Estimated by a model fitted to DFT

{"formula": "YMg(100) on top of TiB(001)", "xc": "ML-predicted r2SCAN+rVV10", "work of separation [J/m²]": 3.11}